Estimates for ideal, clean interfaces

α-W(110) grown on NiO(100) by estimated r2SCAN+rVV10 (remark: this method failed a lab check: work of separation) => ideal work of separation 1.3 J/m2
TiC(100) grown on TaS2(0001) by estimated r2SCAN+rVV10 => ideal work of separation 0.8 J/m2
CdF2(110)–CuAu(101) interface by estimated r2SCAN+rVV10 (remark: this method failed a lab check: a work of adhesion's change between two substrates) => ideal work of separation 0.9 J/m2
Ti-terminated Ti2SnC(0001)–Sr(001) interface by estimated r2SCAN+rVV10 (remark: this method has passed no lab check, and failed one on pairs that react) => ideal work of separation 1.6 J/m2
Mg(10-10) grown on HoHg(100) by estimated r2SCAN+rVV10 => ideal work of separation 1.8 J/m2
AlSb(110) grown on Cu3VS4(110) by estimated r2SCAN+rVV10 => ideal work of separation 0.8 J/m2
P63/mmc BaAgP(0001) on Fm-3m Mg2Si(111) by estimated r2SCAN+rVV10 => ideal work of separation 0.8 J/m2
TaS3(10-2) grown on Sn(101) by estimated r2SCAN+rVV10 => ideal work of separation 0.3 J/m2
V6Si5(010) grown on RbAlF4(001) by estimated r2SCAN+rVV10 (remark: this method failed a lab check: work of separation) => ideal work of separation 0.2 J/m2
RuO2(100)–RuAl(110) interface by estimated r2SCAN+rVV10 (remark: this method has passed no lab check, and failed one on pairs that react) => ideal work of separation 3.1 J/m2
Fm-3m Pd(100) on P4/mbm YB4(001) by estimated r2SCAN+rVV10 => ideal work of separation 3.9 J/m2
GeAsSe(001) grown on CaO(100) by estimated r2SCAN+rVV10 => ideal work of separation 0.4 J/m2
Al(100) grown on TlInSe2(100) by estimated r2SCAN+rVV10 (remark: this method failed a lab check: work of separation) => ideal work of separation 0.4 J/m2
P21/c Co2Al9(011) on Immm K2PtS2(011) by estimated r2SCAN+rVV10 (remark: this method failed a lab check: work of separation) => ideal work of separation 0.7 J/m2
NbGe2(10-10) grown on RhTe(10-10) by estimated r2SCAN+rVV10 => ideal work of separation 2 J/m2
MgSiN2(100)–V(110) interface by estimated r2SCAN+rVV10 (remark: this method failed its lab check) => ideal work of separation 3 J/m2
Fm-3m Co(100) on Pm-3n Nb3Pt(100) by estimated r2SCAN+rVV10 => ideal work of separation 4.3 J/m2
Ti3Al(10-10) grown on fcc Co(110) by estimated r2SCAN+rVV10 => ideal work of separation 4.7 J/m2
YF3(010) grown on cubic CuI(100) by estimated r2SCAN+rVV10 => ideal work of separation 0.2 J/m2
Ti-terminated Ti5Si3(10−11)–La(001) interface by estimated r2SCAN+rVV10 (remark: this method has passed no lab check, and failed one on pairs that react) => ideal work of separation 2.6 J/m2
YIr2(110) grown on MgSc2S4(110) by estimated r2SCAN+rVV10 (remark: this method failed a lab check: work of separation) => ideal work of separation 2.2 J/m2
CuAu3(110) grown on LaTaO4(100) by estimated r2SCAN+rVV10 (remark: this method failed a lab check: work of separation) => ideal work of separation 1.1 J/m2
LiBr(100) grown on SrCN2(01-12) by estimated r2SCAN+rVV10 => ideal work of separation 0.6 J/m2
Ti2InN(0001) grown on Bi2Te2Se(0001) by estimated r2SCAN+rVV10 (remark: this method failed a lab check: work of separation) => ideal work of separation 2.2 J/m2
I4/mcm Fe2B(001) on I4/mmm HfH2(112) by estimated r2SCAN+rVV10 => ideal work of separation 3.1 J/m2
Im-3m Cr(110) on I222 Ag2BaSnSe4(001) by estimated r2SCAN+rVV10 (remark: this method failed a lab check: work of separation) => ideal work of separation 2.1 J/m2
TaN-terminated ε-TaN-type TaN(11−21)–TiN(001) interface by estimated r2SCAN+rVV10 (remark: this method has passed no lab check, and failed one on pairs that react) => ideal work of separation 2.5 J/m2
BaMoO4(001) grown on Ca2SnO4(010) by estimated r2SCAN+rVV10 => ideal work of separation 0.9 J/m2
Th(100) grown on PbO(100) by estimated r2SCAN+rVV10 (remark: this method failed a lab check: work of separation) => ideal work of separation 0.9 J/m2
HgIn(10-14) grown on ZrSi2(001) by estimated r2SCAN+rVV10 => ideal work of separation 1.4 J/m2
CaWO4(112) grown on ε-GaSe(0001) by estimated r2SCAN+rVV10 => ideal work of separation 0.3 J/m2
Y(0001) on TiN(001) (rock salt structure) by estimated r2SCAN+rVV10 (remark: this method has passed no lab check, and failed one on pairs that react) => ideal work of separation 2.2 J/m2